| crystal | space group | case | theory | result |
|---|---|---|---|---|
| scandium palladium antimonide Sc10Pd3Sb3 | #189 | (10-10) surface plane | an ML model of the study of adsorption in HSE06 (starting from r2SCAN's structures) | hydrogen adsorption energy calculated with the HSE06 hybrid functional -1.3 eV |
| intermetallic BiPt7 | #51 | (001) surface plane | ML-RPBE | DFT-RPBE adsorption energy E_ads of H -0.4 eV |
| YTa2Si2 | I4/mmm | (103) surface | ML-r²SCAN | energy of nitrogen adsorption with the regularized-restored SCAN (r²SCAN) functional -2.3 eV |
| intermetallic Co2TiIn | #194 | (10-10) surface plane | an ML model of the study of adsorption in HSE06 (starting from r2SCAN's structures) | HSE06 adsorption energy of CH3 0.2 eV |
| molybdenum palladium silicide MoPdSi | #63 | (010) surface plane | an ML model of the study of adsorption in HSE06 (starting from r2SCAN's structures) | hydrogen adsorption energy calculated with the HSE06 hybrid functional -0.3 eV |
| Sr3Y2CuAg12Ge8 | I4/mmm | (101) surface | an ML model of the study of adsorption in HSE06+D4 (starting from r2SCAN's structures) | HSE06+D4 adsorption energy of hydrogen -0.5 eV |
| barium zirconium molybdenum oxide BaZrMo3O12 | #33 | (100) surface plane | ML-RPBE | DFT-RPBE adsorption energy E_ads of O 3.2 eV |
| Pr3Ni6Si2 | Im-3m | (110) surface | ML-RPBE | DFT-RPBE adsorption energy E_ads of H -1.0 eV |
| intermetallic Fe2Co3Au | #164 | (10-14) surface plane | ML-RPBE | DFT-RPBE adsorption energy E_ads of O -0.3 eV |
| titanium molybdenum sulfide TiMoS6 | #123 | (112) surface plane | ML-RPBE | DFT-RPBE adsorption energy E_ads of H 0.1 eV |
| Ti6P2O | #12 | (310) surface plane | an ML model of the study of adsorption in HSE06 (starting from r2SCAN's structures) | HSE06 adsorption energy of OH -2.5 eV |
| ZrTi8Nb7N8 | P4/nmm | (001) surface | ML-RPBE | DFT-RPBE adsorption energy E_ads of H 0.3 eV |
| aluminum zirconium nitride AlZr4N3 | #221 | (100) surface plane | ML-r²SCAN | energy of fluorine adsorption with the regularized-restored SCAN (r²SCAN) functional -2.4 eV |
| gold germanide Au13Ge2 | #2 | (-112) surface plane | an ML model of the study of adsorption in HSE06+D4 (starting from r2SCAN's structures) | HCOO adsorption energy (HSE06+D4) -0.9 eV |
| NiPd | P4/mmm | (101) surface | ML-RPBE | adsorption energy of CO calculated with the RPBE functional -1.4 eV |
| intermetallic Pu5Ga3 | #140 | (001) surface plane | ML-r²SCAN | energy of fluorine adsorption with the regularized-restored SCAN (r²SCAN) functional -2.6 eV |
| Y3MgAl6Pd12Pb3 | #156 | (11-20) surface plane | ML-BEEF-vdW, on RPBE's structures | BEEF-vdW nitrogen adsorption energy E_ads -0.4 eV |
| ScAs (scandium monoarsenide) | #225 | (100) surface plane | an ML model of the study of adsorption in HSE06+D4 (starting from r2SCAN's structures) | HSE06+D4 adsorption energy of oxygen 0.4 eV |
| intermetallic Lu3Cr4Sn4 | #71 | (121) surface plane | ML-BEEF-vdW, on RPBE's structures | BEEF-vdW oxygen adsorption energy E_ads -2.2 eV |
| Fe2Mo3O12 | Pbcn | (010) surface | ML-r²SCAN | E_ads of CO (r2SCAN) -0.4 eV |
| molybdenum palladium aluminum nitride Mo4PdAlN2 | #10 | (001) surface plane | an ML model of the study of adsorption in HSE06+D4 (starting from r2SCAN's structures) | HSE06+D4 adsorption energy of hydrogen -0.4 eV |
| Ni11OsP4 | P1 | (11-1) surface | ML-RPBE | DFT-RPBE adsorption energy E_ads of H -0.5 eV |
| Bi3AsSe6 | #8 | (010) surface plane | ML-RPBE | DFT-RPBE adsorption energy E_ads of H 0.5 eV |
| intermetallic Ba5Ti2 | #15 | (001) surface plane | ML-RPBE | DFT-RPBE adsorption energy E_ads of H -0.6 eV |
| Ti4InAlN2 | P-6m2 | (10-11) surface | an ML model of the study of adsorption in HSE06+D4 (starting from r2SCAN's structures) | CO adsorption energy (HSE06+D4) -2.4 eV |
| scandium zirconium phosphide ScZrP2 | #194 | (10-12) surface plane | ML-RPBE | adsorption energy of HCOO calculated with the RPBE functional -3.2 eV |
| W4SiP3 | P2/c | (20-1) surface | ML-RPBE | adsorption energy of OH calculated with the RPBE functional -0.7 eV |
| TiCr6Ga6 | P6/mmm | (10-10) surface | ML-RPBE | adsorption energy of OH calculated with the RPBE functional -1.1 eV |
| In9As8N | P1 | (2-14) surface | ML-RPBE | DFT-RPBE adsorption energy E_ads of H -0.4 eV |
| FeTe | R-3m | (0001) surface | ML-RPBE | adsorption energy of OOH calculated with the RPBE functional 4.7 eV |
| calcium iridium nitride Ca3IrN3 | #176 | (0001) surface plane | an ML model of the study of adsorption in HSE06 (starting from r2SCAN's structures) | nitrogen adsorption energy calculated with the HSE06 hybrid functional 0.7 eV |
| intermetallic Ni5MgBi3 | #193 | (10-10) surface plane | ML-RPBE | DFT-RPBE adsorption energy E_ads of N 0.7 eV |